Estimated by a model fitted to DFT

crystal; functional; remark; result
Rh2P(100) (Fm-3m)/Bi2S3(100) (Pnma) stack; estimated r²SCAN+rVV10; this method failed a lab check: work of separation; separation work 1.99 J m⁻²
FeNi3(100) (Pm-3m)/Ge(111) (Fd-3m) stack; estimated r²SCAN+rVV10; this method failed a lab check: work of separation; separation work 2.92 J m⁻²
Ru(10-10) (P63/mmc)/NbSe3(001) (P21/m) stack; estimated r²SCAN+rVV10; -; separation work 2.58 J m⁻²
Cu2HgGeS4(110) (I-42m)/InGaSb2(001) (P-4m2) [zincblende (100)] stack; estimated r²SCAN+rVV10; -; separation work 0.98 J m⁻²
LaPb3(111) (Pm-3m)/ThRh3(111) (Pm-3m) stack; estimated r²SCAN+rVV10; -; separation work 2.5 J m⁻²
Fm-3m K2PtCl6(111) on I4/m Ba2CaWO6(101); estimated r²SCAN+rVV10; -; separation work 0.79 J m⁻²
ThRh3(110) (Pm-3m)/Ti(10-10) (P63/mmc) stack; estimated r²SCAN+rVV10; -; separation work 5.69 J m⁻²
PrCd(110) (Pm-3m)/BaSrTi2O6(100) (I4mm) [perovskite (110)] stack; estimated r²SCAN+rVV10; this method failed a lab check: work of separation; separation work 1.96 J m⁻²
Cr3C2(001) (Pnma)/MgSiAs2(110) (I-42d) stack; estimated r²SCAN+rVV10; this method failed a lab check: work of separation; separation work 2.66 J m⁻²
In(101)/Ga2O3(100) (β-gallia structure) interface; estimated r²SCAN+rVV10; this method failed a lab check: a work of adhesion's change between two substrates; ideal work of separation (W_sep) 0.48 J m⁻²
LaSb(100) (Fm-3m)/Pt2Ge3(100) (Pnma) stack; estimated r²SCAN+rVV10; -; separation work 1.69 J m⁻²
CoSn2(101) (I4/mcm)/LiPb(11-20) (R-3m) stack; estimated r²SCAN+rVV10; -; separation work 1.05 J m⁻²
I4/mmm K2MgH4(001) on Fm-3m BaSe(100); estimated r²SCAN+rVV10; -; separation work 0.28 J m⁻²
Fm-3m DyH2(110) on P63/m Nb3Te4(10-10); estimated r²SCAN+rVV10; -; separation work 1.54 J m⁻²
R-3m KLaTe2(0001) on P42/mnm ZnF2(100); estimated r²SCAN+rVV10; -; separation work 0.27 J m⁻²
Pmn21 Cu3PSe4(010) on P42/mmc PtS(112); estimated r²SCAN+rVV10; -; separation work 0.87 J m⁻²
Hf(0001)/B-terminated TiB2(0001) (aluminium diboride type) interface; estimated r²SCAN+rVV10; this method has passed no lab check, and failed one on pairs that react; ideal work of separation (W_sep) 7.87 J m⁻²
I4/mmm Gd2BiO2(101) on I4/m Nb5Se4(100); estimated r²SCAN+rVV10; -; separation work 0.7 J m⁻²
I4/m Ti5Se4(110) on P63/mmc Ru(10-10); estimated r²SCAN+rVV10; -; separation work 2.69 J m⁻²
YPd3(110) (Pm-3m)/ThIr5(10-10) (P6/mmm) stack; estimated r²SCAN+rVV10; -; separation work 3.39 J m⁻²
LaCuO3(01-12) (R-3c)/Pd2Ge(10-10) (P-62m) stack; estimated r²SCAN+rVV10; -; separation work 2.67 J m⁻²
P42/mnm CrO2(101) on P63/mmc Be(10-10); estimated r²SCAN+rVV10; -; separation work 3.08 J m⁻²
Ti3B4(001) (Immm)/Ca3SiO(100) (Pnma) stack; estimated r²SCAN+rVV10; this method failed a lab check: work of separation; separation work 0.95 J m⁻²
AlAs(110) (F-43m)/MgGeAs2(110) (I-42d) stack; estimated r²SCAN+rVV10; -; separation work 1.68 J m⁻²
Cu3Sn(021) (Pmmn)/CsH(100) (Fm-3m) stack; estimated r²SCAN+rVV10; this method failed a lab check: work of separation; separation work 0.81 J m⁻²
P63/mmc V2AlC(0001) on P3121 GaPO4(0001); estimated r²SCAN+rVV10; this method failed a lab check: work of separation; separation work 3.05 J m⁻²
Bi2Te3(0001) (R-3m)/AlP(100) (F-43m) stack; estimated r²SCAN+rVV10; -; separation work 0.4 J m⁻²
P-6m2 MoP(0001) on Im-3m Mo(110); estimated r²SCAN+rVV10; -; separation work 5.56 J m⁻²
Ag3PS4(010) (Pmn21)/ZrO2(101) (P42/nmc) stack; estimated r²SCAN+rVV10; -; separation work 0.65 J m⁻²
Au(110) (Fm-3m)/HfGe2(010) (Cmcm) stack; estimated r²SCAN+rVV10; -; separation work 2.49 J m⁻²
Pt(100) (Fm-3m)/BaTe2(112) (I4/mcm) stack; estimated r²SCAN+rVV10; this method failed a lab check: work of separation; separation work 2.2 J m⁻²
I4/mcm CuAl2(101) on Pnma BiCuS2(001); estimated r²SCAN+rVV10; this method failed a lab check: work of separation; separation work 1.31 J m⁻²